Estimated by a model fitted to DFT

When Pm-3m PrCd(100) on I4/mcm Cr5B3(112) is calculated with ML-estimated r2SCAN+rVV10, the work of separation (WoS) is 3.6 J m-2.

When L10 NbIr(101)/tetragonal NbP(101) is calculated with ML-estimated r2SCAN+rVV10, the work of separation (WoS) is 4.2 J m-2.